Estimated by a model fitted to DFT

compound  space group  case  theory  remark  result
4H-SiC  P63mc  As on C's site next to Cl on C's site  ML-predicted DFT-HSE06  shallow levels aren't counted  trap level E_t − E_v (+/0) 2.48 eV
diamond cubic elemental silicon  -  Co-O pair (Co_i–O_Si)  estimated DFT-HSE06  shallow levels aren't counted  trap level E_t − E_v (+/0) 0.61 eV
anatase titanium(IV) oxide  -  Cu-Ba pair (Cu_i–Ba_Ti)  ML-DFT-HSE06  shallow levels aren't counted  trap level E_t − E_v (+/0) 1.44 eV
diamond (carbon)  -  O-N pair (OC–NC)  ML-predicted DFT-HSE06  -  complex binding energy (N_C^0 + O_C^0 → (N_C-O_C)^0, positive means attraction) 3.74 eV
monoclinic hafnium(IV) oxide  P2_1/c  Na-Fe pair (NaHf–FeHf)  estimated DFT-HSE06  -  complex binding energy (Fe_Hf^0 + Na_Hf^- → (Fe_Hf-Na_Hf)^-, positive means attraction) 0.75 eV
α-quartz silicon(IV) oxide  -  N-Cd pair (NO–CdSi)  ML-DFT-HSE06  -  complex binding energy (Cd_Si^0 + N_O^+ → (Cd_Si-N_O)^+, positive means attraction) 3.37 eV
diamond-cubic Ge  Fd-3m  In on Ge's site next to interstitial Ni  ML-estimated DFT-HSE06  shallow levels aren't counted  acceptor ionization energy (0/-) 0.31 eV
InGaAs2  P-4m2  F migration by the vacancy mechanism, ordered zinc-blende, on As's site, paired with a vacancy of As, charge +3  ML-estimated DFT-r2SCAN  -  migration barrier 2.25 eV
2H-aluminium nitride  -  Zr-La pair (ZrAl–LaAl)  ML-estimated DFT-HSE06  -  complex binding energy (La_Al^0 + Zr_Al^0 → (La_Al-Zr_Al)^0, positive means attraction) 0.29 eV
cubic indium monophosphide  F-43m  S-As pair (SP–AsIn)  ML-predicted DFT-HSE06  -  complex binding energy (neutral defects, positive means attraction) 0.71 eV
bixbyite In2O3  Ia-3  Hf on In's site next to a vacancy of In  ML-predicted DFT-HSE06  -  complex binding energy (Hf_In^+ + Vac_In^0 → (Hf_In-Vac_In)^+, positive means attraction) 0.49 eV
fluorite ceric oxide  -  Sn-C pair (SnCe–CCe)  estimated DFT-HSE06  shallow levels aren't counted  trap level E_t − E_v (2+/+) 0.81 eV
calcium difluoride (CaF2)  Fm-3m  Ge diffusing interstitially, fluorite-type, q = +4  ML-predicted DFT-r2SCAN  -  migration barrier 2.39 eV
zirconium(IV) oxide (ZrO2)  P2_1/c  Hf diffusing interstitially, monoclinic, q = +3  surrogate DFT-HSE06  -  migration barrier 2.38 eV
cubic yttrium sesquioxide  -  Ca-Be pair (CaY–BeY)  surrogate DFT-HSE06  -  complex binding energy (Be_Y^+ + Ca_Y^0 → (Be_Y-Ca_Y)^+, positive means attraction) 1.07 eV
ZB gallium monoarsenide  -  K-W pair (K_i–W_Ga)  surrogate DFT-HSE06  shallow levels aren't counted  trap level E_t − E_v (2+/+) 0.7 eV
trisilicon tetranitride (Si3N4)  P6_3/m  Ti diffusing interstitially, β-phase, q = +1  surrogate DFT-r2SCAN  -  migration barrier 0.86 eV
BN  F-43m  Ca on B's site next to a vacancy of B  ML-estimated DFT-HSE06  shallow levels aren't counted  trap level E_t − E_v (2-/3-) 3.91 eV
2H-moly disulfide  -  Co-Cl pair (Co_i–Cl_S)  ML-predicted DFT-HSE06  -  complex binding energy (Cl_S^0 + Co_i^0 + e⁻ → (Cl_S-Co_i)^-, positive means attraction) 0.29 eV
wurtzite ZnO  P63mc  B on Zn's site next to Sr on Zn's site  estimated DFT-HSE06  -  complex binding energy (B_Zn^+ + Sr_Zn^0 → (B_Zn-Sr_Zn)^+, positive means attraction) 0.42 eV
sphalerite-type cadmium(II) telluride  -  N-Li pair (NTe–LiCd)  ML-predicted DFT-HSE06  -  complex binding energy (neutral defects, positive means attraction) -0.16 eV
wurtzite gallium mononitride  -  Ta-Na pair (TaGa–NaGa)  surrogate DFT-HSE06  -  complex binding energy (Na_Ga^- + Ta_Ga^2+ → (Na_Ga-Ta_Ga)^+, positive means attraction) 1.41 eV
β-gallium sesquioxide  C2/m  defect pair of a vanadium interstitial defect and a Ge dopant on a Ga site  ML-predicted DFT-HSE06  -  complex binding energy (Ge_Ga^+ + vanadium_i^2+ → (Ge_Ga-vanadium_i)^3+, positive means attraction) -0.79 eV
cubic boron monoarsenide  -  N-Mn pair (NAs–MnB)  estimated DFT-HSE06  -  complex binding energy (Mn_B^0 + N_As^- → (Mn_B-N_As)^-, positive means attraction) 1.22 eV
corundum (aluminum(III) oxide)  -  Si-Si pair (SiO–SiAl)  ML-predicted DFT-HSE06  -  complex binding energy (Si_Al^+ + Si_O^- → (Si_Al-Si_O)^0, positive means attraction) 1.61 eV
HfSiO4  I41/amd  Be on Hf's site next to interstitial Si  ML-estimated DFT-HSE06  shallow levels aren't counted  trap depth E_c − E_t (3+/2+) 6.96 eV
2H-tungsten(IV) selenide  -  N-Te pair (N_i–Te_Se)  ML-predicted DFT-HSE06  -  complex binding energy (neutral defects, positive means attraction) 0.01 eV